Estimates from a network trained on simulations for materials that may not exist (not simulated directly):

Li<sub>4</sub>Ag<sub>2</sub>PoTe<sub>2</sub>(01-12) surface in P-3m1, #164 by ML-r2SCAN -> ionization potential (IP) 4.38 eV
I2Cl in C2/m, (001) surface by ML-r2SCAN+rVV10 -> ionization potential (IP) 6.43 eV
HfSe3 in P21/m, (001) surface by ML-r2SCAN+rVV10 -> ionization potential (IP) 5.56 eV
LiTlBiCl<sub>5</sub>(1 1 0) surface in C2/c, #15 by ML-r2SCAN+rVV10 -> ionization potential (IP) 7.15 eV
Y3In2PN4 in P31m, (10-11) surface by ML-r2SCAN -> ionization potential (IP) 3.91 eV
InY<sub>2</sub>S<sub>4</sub>I(1 0 -1) surface in C2/m, #12 by ML-r2SCAN -> ionization potential (IP) 6.40 eV
AlSb(1 0 0) surface in P4<sub>2</sub>/mnm, #136 by ML-r2SCAN -> ionization potential (IP) 5.20 eV
Gd<sub>2</sub>(CN<sub>2</sub>)NCl(2 0 1) surface in Cmmm, #65 by ML-r2SCAN -> ionization potential (IP) 4.52 eV
AlBr<sub>3</sub>(1 1 0) surface in Cmcm, #63 by ML-r2SCAN -> ionization potential (IP) 7.27 eV
LiBiPo<sub>2</sub>(02-21) surface in R-3m, #166 by ML-r2SCAN+rVV10 -> ionization potential (IP) 4.76 eV
K<sub>3</sub>(SH)S(0 1 1) surface in P2<sub>1</sub>/c, #14 by ML-r2SCAN+rVV10 -> ionization potential (IP) 2.93 eV
In<sub>2</sub>Ti<sub>5</sub>O<sub>11</sub>(0 1 0) surface in P-1, #2 by ML-r2SCAN -> ionization potential (IP) 5.40 eV
Ce<sub>2</sub>MnO<sub>2</sub>Te<sub>2</sub>(1 0 1) surface in C2/m, #12 by ML-r2SCAN -> ionization potential (IP) 3.30 eV
ZnMnO<sub>3</sub>(10-14) surface in R-3c, #167 by ML-r2SCAN+U -> ionization potential (IP) 6.85 eV
YAlTe<sub>3</sub>(0 1 1) surface in Pnma, #62 by ML-r2SCAN+rVV10 -> ionization potential (IP) 5.45 eV
GaPaO<sub>4</sub>(1 0 -1) surface in P2/c, #13 by ML-r2SCAN -> ionization potential (IP) 7.03 eV
AlTiSbO<sub>6</sub>(1 1 0) surface in P4<sub>2</sub>nm, #102 by ML-r2SCAN -> ionization potential (IP) 7.91 eV
CsMnBi(1 0 0) surface in P4/nmm, #129 by ML-r2SCAN+rVV10 -> ionization potential (IP) 2.86 eV
GaPSe<sub>4</sub>(0 0 1) surface in C2/m, #12 by ML-r2SCAN+rVV10 -> ionization potential (IP) 5.78 eV
SrV<sub>3</sub>O<sub>7</sub>(1 1 1) surface in P2<sub>1</sub>/c, #14 by ML-r2SCAN+U -> ionization potential (IP) 5.04 eV
ScNbO<sub>3</sub>(0 1 0) surface in Pbca, #61 by ML-r2SCAN+rVV10 -> ionization potential (IP) 3.03 eV
Ba3CaTi4O12 in C2, (20-3) surface by ML-r2SCAN -> ionization potential (IP) 5.80 eV
AgAlSiS4 in I-4, (100) surface by ML-r2SCAN+rVV10 -> ionization potential (IP) 6.54 eV
CsH<sub>2</sub>AsO<sub>3</sub>(0 1 0) surface in P2<sub>1</sub>/c, #14 by ML-r2SCAN -> ionization potential (IP) 6.22 eV
BaSiO<sub>3</sub>(0 0 1) surface in Pnma, #62 by ML-r2SCAN -> ionization potential (IP) 5.25 eV
Tl<sub>2</sub>PaTe<sub>3</sub>(1 0 0) surface in C2/m, #12 by ML-r2SCAN+rVV10 -> ionization potential (IP) 3.69 eV
SrBi<sub>2</sub>O<sub>4</sub>(10-11) surface in P-3m1, #164 by ML-r2SCAN -> ionization potential (IP) 4.80 eV
Li<sub>2</sub>ZnN<sub>2</sub>H<sub>2</sub>(0 1 0) surface in Pbcn, #60 by ML-r2SCAN -> ionization potential (IP) 3.88 eV
BaSnO3 in P4mm, (100) surface by ML-r2SCAN+U+rVV10 -> ionization potential (IP) 5.11 eV
Y2TiO5 in Pnma, (100) surface by ML-r2SCAN -> ionization potential (IP) 6.17 eV
CsMgTeF(1 1 1) surface in P-42m, #111 by ML-r2SCAN+rVV10 -> ionization potential (IP) 4.31 eV
Mg<sub>3</sub>Al<sub>14</sub>O<sub>24</sub>(0 0 1) surface in Cm, #8 by ML-r2SCAN+rVV10 -> ionization potential (IP) 6.60 eV